Estimated by a model fitted to DFT

Calculations on interstitially diffusing Cu [0] in HfO2 (monoclinic) with ML-HSE06 yield a hopping barrier for long-range diffusion of 1.94 eV. Calculations on Br atom at an interstitial site in charge state -1 in GaP (zinc-blende) with ML-HSE06 yield a migration barrier of 0.94 eV.